These calculated values have been blurred a little, so none is exact

## α-Al2O3, Ga in place of one Al atom paired with N on the O site
approximate HSE06 results
thermodynamic charge transition level (+1/0) from the valence band: 1.23 eV

## ferroelectric orthorhombic HfO2, N_O-Ta_Hf complex
approximate HSE06 results
remark: some electrons of N_O–Ta_Hf(-4) may be the host's own; some electrons of N_O–Ta_Hf(-5) may be the host's own; N_O–Ta_Hf(-5) may not be converged
transition level above valence band (-4/-5): 6.09 eV